formula; space group; case; theory; formation energy [eV]
YSbF₆; R3̄; neutral F vacancy, in the fluorine-rich limit; ML-DFT-r2SCAN; 5.33
Cu₂MgO₄; Fd3̄m; neutral O vacancy, in the oxygen-rich limit; ML-DFT-r2SCAN; 1.93
ScB₆; Pm3̄m; neutral B vacancy, in the boron-rich limit; ML-DFT-r2SCAN; 1.10
Pr₂WN₄; Fddd; neutral N vacancy, in the nitrogen-rich limit; ML-DFT-r2SCAN; 3.03